Estimates, from a fitted model

Keep in mind that the ML-estimated band gap of FeP2S4 is 1.46 electron volts.
The ML-estimated band gap exhibited by HgCr1.9Bi0.1S4 is 1.53 electron-volts.
<!-- Sn3NiLi2Se8 ML-estimated band gap E_g: 1.04 eV -->
Summary
Na2MgGeS4
ML-estimated fundamental band gap: 3.65 electronvolts